Surrogate-model predictions

formula; method; remark; result
Fe(110) on SrO-ended SrTiO3(001) (cubic perovskite structure); ML-predicted r²SCAN+rVV10; this method failed a lab check: a work of adhesion's change between two substrates; work of separation (WoS) 1 J m-2
bcc Li (111)/hexagonal Hf (0001) junction; ML-predicted r²SCAN+rVV10; -; work of interfacial separation 1.84 J m-2
cubic Sc3InN (110)/rhombohedral RbHoSe2 (10-14) junction; ML-predicted r²SCAN+rVV10; this method failed a lab check: work of separation; work of interfacial separation 1.09 J m-2
hexagonal BaAg5 (11-21)/trigonal SiO2 (10-10) junction; ML-predicted r²SCAN+rVV10; this method failed a lab check: work of separation; work of interfacial separation 2.1 J m-2
Fm-3m Rh(100) on Fd-3m TiW(100) [bcc (100)]; ML-predicted r²SCAN+rVV10; -; work of interfacial separation 5.9 J m-2
P63/mmc Pt2B(0001) on Pm-3n Nb3Sn(110); ML-predicted r²SCAN+rVV10; -; work of interfacial separation 4.69 J m-2
I41/amd Sn(101) on Pmc21 ScAlN2(010) [wurtzite (10-10)]; ML-predicted r²SCAN+rVV10; this method failed a lab check: work of separation; work of interfacial separation 1.65 J m-2
Pm-3m AuZn(100) on P63cm YInO3(10-10); ML-predicted r²SCAN+rVV10; this method failed a lab check: work of separation; work of interfacial separation 1.67 J m-2
cubic RuAl (111)/cubic TaN (100) junction; ML-predicted r²SCAN+rVV10; -; work of interfacial separation 4.08 J m-2
tetragonal Nb5Te4 (110)/tetragonal RbN3 (112) junction; ML-predicted r²SCAN+rVV10; this method failed a lab check: work of separation; work of interfacial separation 0.44 J m-2
Cmcm ZrSi2(001) on Pm-3m Fe4N(100); ML-predicted r²SCAN+rVV10; -; work of interfacial separation 3.92 J m-2
cubic LaRu2 (100)/orthorhombic Ir3Si4 (100) junction; ML-predicted r²SCAN+rVV10; -; work of interfacial separation 3.99 J m-2
hexagonal HfB2 (11-20)/rhombohedral GeSb2Te4 (0001) junction; ML-predicted r²SCAN+rVV10; this method failed a lab check: work of separation; work of interfacial separation 1.18 J m-2
P63/mmc Ti(10-10) on P63/mmc Zr2N2S(0001); ML-predicted r²SCAN+rVV10; this method failed a lab check: work of separation; work of interfacial separation 3.91 J m-2
orthorhombic TcP3 (100)/wolframite InNbO4 (010) junction; ML-predicted r²SCAN+rVV10; -; work of interfacial separation 1.23 J m-2
tetragonal TaO2 (100)/cubic Ta3Al2C (110) junction; ML-predicted r²SCAN+rVV10; -; work of interfacial separation 2.11 J m-2
rock-salt InTe (100)/tetragonal WB (001) junction; ML-predicted r²SCAN+rVV10; -; work of interfacial separation 1.52 J m-2
rhombohedral B6P (01-12)/rhombohedral CsICl2 (01-12) junction; ML-predicted r²SCAN+rVV10; -; work of interfacial separation 1.69 J m-2
rhombohedral Ba2PCl (0001)/orthorhombic AlO2H (100) junction; ML-predicted r²SCAN+rVV10; -; work of interfacial separation 0.28 J m-2
B2 HoMg (110)/trigonal MgO2H2 (0001) junction; ML-predicted r²SCAN+rVV10; this method failed a lab check: work of separation; work of interfacial separation 0.72 J m-2
P63/mmc Er(10-11) on I4/mmm NbGa3(101); ML-predicted r²SCAN+rVV10; -; work of interfacial separation 3.15 J m-2
tetragonal YPO4 (110)/rhombohedral Ba3As2O8 (0001) junction; ML-predicted r²SCAN+rVV10; -; work of interfacial separation 0.71 J m-2
orthorhombic Pd3S (001)/cubic Ba3SnO (110) junction; ML-predicted r²SCAN+rVV10; -; work of interfacial separation 2.2 J m-2
β-silicon nitride-structured Si3N4 (10−10) covered by Be (0001); ML-predicted r²SCAN+rVV10; this method failed its lab check; work of separation (WoS) 2.07 J m-2
cubic AuZn (111)/enargite-type Cu3PSe4 (010) junction; ML-predicted r²SCAN+rVV10; this method failed a lab check: work of separation; work of interfacial separation 1.04 J m-2
cubic SrMg (110)/trigonal SrMg2Sb2 (0001) junction; ML-predicted r²SCAN+rVV10; this method failed a lab check: work of separation; work of interfacial separation 0.88 J m-2
cubic Bi2Sn2O7 (110)/orthorhombic YF3 (010) junction; ML-predicted r²SCAN+rVV10; -; work of interfacial separation 0.53 J m-2
fluorite-type NiSi2 (111)/cubic AuZn (110) junction; ML-predicted r²SCAN+rVV10; -; work of interfacial separation 2.04 J m-2
C-terminated W2C (110) covered by Sc (0001); ML-predicted r²SCAN+rVV10; this method has passed no lab check, and failed one on pairs that react; work of separation (WoS) 4.23 J m-2
orthorhombic Mo2C (010)/tetragonal GeO2 (110) junction; ML-predicted r²SCAN+rVV10; this method failed a lab check: work of separation; work of interfacial separation 2.11 J m-2
Mo2N (100) covered by Na (110); ML-predicted r²SCAN+rVV10; this method has passed no lab check, and failed one on pairs that react; work of separation (WoS) 1.15 J m-2
Fd-3m ZrW2(110) on C2/c Ta6S(10-1); ML-predicted r²SCAN+rVV10; -; work of interfacial separation 5.54 J m-2